Approximate values from a learned model.

When Bi₅Sn₃Sc (P-6m2, No. 187) is calculated with ML-HSE06, the estimated band gap is 0.00 eV.

When ZnB₄As₄Se (R3m, No. 160) is calculated with ML-r²SCAN, the mean linear thermal expansion at 300 K is 5.5 ppm/K.

We ran ML-r2SCAN+rVV10 on amorphous Zn45Ga42Sb13 oxide (remark: a learned potential made the glass) and found that its Young's modulus is 102 GPa.

We ran ML-r²SCAN on a VIr₃ contact on AlGaAs₂(110) and found that its interface energy is 1.06 J/m².

We ran ML-r²SCAN on Sn₂Ir₂Ba (P4/nmm, No. 129) and found that its resistivity at 300 K is 56 μΩ cm.

When a dilute Cu solute in bcc chromium is calculated with ML-r²SCAN, the heat of solution from its element is 0.90 eV.

We ran ML-r²SCAN on a dilute Al solute in Fe (iron) (P6/mmm, No. 191) and found that its heat of solution from its element is -0.63 eV.

When AlVTi₂C (P2₁/m, No. 11) is calculated with ML-r²SCAN, the resistivity at 300 K is 54 μΩ cm.

When CrInSe₃ (Cmc2₁, No. 36) is calculated with ML-r2SCAN+rVV10, the formation energy is -0.71 eV/atom.

We ran ML-r2SCAN+U on Cr2Ge2O7 (C2/m) and found that its formation energy is -2.05 eV/atom.

We ran ML-GW (G0W0 from r2SCAN) on K4Na2ZnAs2P10 (R-3m) and found that its estimated band gap is 2.58 eV.

When Sn and Pt on each other's sites in Sn₂PtSc (Immm, No. 71) (charge: 0) is calculated with ML-r²SCAN, the energy to exchange two nearby atoms is 1.62 eV.

When a N interstitial (Nᵢ) in ZnSiN₂ (zinc silicon nitride) (Pna2₁, No. 33) (in the growth that favours it most) is calculated with ML-r2SCAN with HSE06 band edges (remark: further charges may be stable), the formation energy with Fermi level in mid gap is 6.20 eV.

We ran ML-HSE06 on Na2BrCl (Fm-3m) and found that its estimated band gap is 5.77 eV.

When the (001) surface of Hf4Rh2In3Fe2 (P2/m) is calculated with ML-r²SCAN, the work function is 4.21 eV.

When IrSn₂O₆ (P4₂/mnm, No. 136) is calculated with ML-r²SCAN, the shear modulus is 95 GPa.

We ran ML-r2SCAN with HSE06's shift on non-crystalline Nb₂O₅/CaO-doped SiO₂ (12.4 mol% Nb₂O₅ and 10.1 mol% CaO) (remark: a learned potential made the glass; this method failed a lab check) and found that its estimated Tauc gap is 4.80 eV.

When cubic Si(100) covered by tetragonal HfH₂(101) is calculated with ML-r2SCAN+rVV10 (remark: this method failed a lab check), the work of separation is 2.22 J/m².

When the (110) face of RhRuMoY₅ (P4/nmm, No. 129) is calculated with ML-r²SCAN, the work function is 3.21 eV.

When a neutral vacant Se site (Va_Se) in SnSc₂Se (R-3m, No. 166) (Se-rich) is calculated with ML-r2SCAN+rVV10, the formation energy is 4.74 eV.

We ran ML-r2SCAN+rVV10 on the (10-12) surface of Cu2Mg9S10 (P-3m1) and found that its ionization potential is 4.49 eV.

We ran ML-r2SCAN with HSE06 band edges on a CuS₂ contact on AlN(10-10) (remark: this method failed a lab check) and found that its electron barrier is 2.97 eV.

We ran ML-r²SCAN on a dilute Mn solute in Zr (P6/mmm) and found that its heat of solution from its element is 0.37 eV.

We ran ML-r²SCAN on AlGaMgO₄ (Imma, No. 74) and found that its formation energy is -2.82 eV/atom.